Approximate values from a learned model for materials that may not exist

With ML-r2SCAN shifted to the HSE06 gap+SOC, we obtain for SrBi2F8 (I4/mmm) an α_direct at λ = 589 nm of 0 per μm.
With ML-r2SCAN shifted to the HSE06 gap, we obtain for KTl2In3F12 (R-3m) an α_direct at λ = 589 nm of 0 per μm.
With ML-r2SCAN+rVV10 shifted to the HSE06 gap, we obtain for BaCdBiF (P4/nmm) an α_direct at λ = 589 nm of 6 per μm.
Calculations on MgBe2V6Cd3O21 (Pnma) with ML-r2SCAN shifted to the HSE06 gap yield an α_direct at λ = 589 nm of 0 per μm.
Calculations on K2NaScBr6 (Fm-3m) with ML-r2SCAN+U+rVV10 shifted to the HSE06 gap yield an α_direct at λ = 589 nm of 0 per μm.
Calculations on Ca2SiO4 (calcium orthosilicate) (P2_1/m) with ML-r2SCAN shifted to the HSE06 gap yield an α_direct at λ = 589 nm of 0 per μm.
Calculations on Ba3Ca5Mo8O24 (P222) with ML-r2SCAN+U shifted to the HSE06 gap yield an α_direct at λ = 589 nm of 18 per μm.
With ML-r2SCAN+U shifted to the HSE06 gap, we obtain for Al3Cd2BTe2O12 (C2/c) an α_direct at λ = 589 nm of 0 per μm.
With ML-r2SCAN shifted to the HSE06 gap, we obtain for NaRaHoWO6 (F-43m) an α_direct at λ = 589 nm of 0 per μm.
With ML-r2SCAN+U shifted to the HSE06 gap, we obtain for CdNiRuO6 (C2) an α_direct at λ = 589 nm of 30 per μm.
With ML-r2SCAN shifted to the HSE06 gap, we obtain for Ra3Ca3In2CBr2O10 (P-3c1) an α_direct at λ = 589 nm of 0 per μm.
With ML-r2SCAN shifted to the HSE06 gap, we obtain for LiNdSi2O6 (P2_1/c) an α_direct at λ = 589 nm of 0 per μm.